Pd4Pt4Au [I4/mmm] / ML-r2SCAN meta-GGA / Q_LSP (−ε′/ε″) at 633 nm: 0.95
Ca2Se3Zn [Cc, #9] / ML-r2SCAN+rVV10 / phonon free energy at 600 K: -184 meV/atom
Al5IrRh4 [P4/mmm, #123] / ML-r2SCAN meta-GGA / cohesion energy: 5.77 eV per atom
Y5Zn2Pd [I4/mcm] / ML-r2SCAN meta-GGA / energy of the lowest-lying plasmon: 12.3 eV